Properties predicted by machine learning for possibly hypothetical materials

Calculations on triclinic LaEuY₄O₉ (P1̄, triclinic) with ML-r2SCANh yield an ε∞ of 3.75.

With ML-r2SCAN, we obtain for rhombohedral GaSiTe (R3̄m, rhombohedral) an ε∞ of 9.1.

Calculations on monoclinic KLiZrSe₃ (P2₁/m, monoclinic) with ML-r2SCAN+rVV10 and HSE06 yield an ε∞ of 5.87.

Calculations on cubic Sr₂ZrSnO₆ (Fm3̄m, cubic) with ML-HSE06 yield an ε∞ of 3.80.